Surrogate-model predictions for known or invented materials:

Q: What does ML-r2SCAN on a learned potential's paths give for F migration by the interstitial mechanism in Ca5(PO4)3F (P63/m) (charge: -1, path: the easiest)?
A: The migration energy barrier is 0.05 eV.

Q: What does ML-r2SCAN on a learned potential's paths give for interstitial indium diffusion in InAlSb2 (P-4m2) (ion charge: 3, path: the easiest)?
A: The migration energy barrier is 0.65 eV.